{"formula": "Mg7InGe20", "sg": "P-43m, #215", "xc": "ML-r²SCAN", "modulus of rigidity (G) [GPa]": 23}
{"formula": "GeRh5H7", "sg": "Pm, #6", "xc": "ML-r²SCAN", "modulus of rigidity (G) [GPa]": 60}
{"formula": "EuDy2Ru2NbN6", "sg": "Cmcm", "xc": "ML-r²SCAN", "modulus of rigidity (G) [GPa]": 117}
{"formula": "NaSi3As3", "sg": "P63/mmc, #194", "xc": "ML-r2SCAN+rVV10", "modulus of rigidity (G) [GPa]": 21}
{"formula": "Ru2Te3O", "sg": "P21", "xc": "ML-r2SCAN+rVV10", "modulus of rigidity (G) [GPa]": 79}
{"formula": "Sc2SiBIn", "sg": "P-6m2", "xc": "ML-r²SCAN", "modulus of rigidity (G) [GPa]": 62}
{"formula": "RbZn2F6", "sg": "P-31m, #162", "xc": "ML-r²SCAN", "modulus of rigidity (G) [GPa]": 14}
{"formula": "Mg5AlSn4", "sg": "P4/mmm, #123", "xc": "ML-r²SCAN", "modulus of rigidity (G) [GPa]": 12}
{"formula": "LaCrN2", "sg": "Pnma, #62", "xc": "ML-r²SCAN", "modulus of rigidity (G) [GPa]": 90}
{"formula": "Ba8Zn3PdC", "sg": "P-62m, #189", "xc": "ML-r²SCAN", "modulus of rigidity (G) [GPa]": 7}
{"formula": "Ge2Cd2P3", "sg": "C2/m, #12", "xc": "ML-r²SCAN", "modulus of rigidity (G) [GPa]": 31}
{"formula": "Ba3Cu2O5", "sg": "P4, #75", "xc": "ML-r²SCAN", "modulus of rigidity (G) [GPa]": 43}